Zr8Si20Ni3Pt9 (space group Amm2) by ML-r2SCAN => mean interband ε″ (800–2500 nm) 32